{"formula": "Bi2Ti4O11(201) [C2/c]/Sb2Te3(0001) [R-3m] heterojunction", "xc": "ML-r2SCAN+rVV10 with HSE06 band edges", "VBM of Bi2Ti4O11 relative to Sb2Te3 [eV]": -2.60}
{"formula": "K3Sb(10-11) [P63/mmc]/Mg3NF3(100) [Pm-3m] heterojunction", "xc": "ML-r2SCAN+rVV10 with HSE06 band edges", "VBM of K3Sb relative to Mg3NF3 [eV]": 2.68}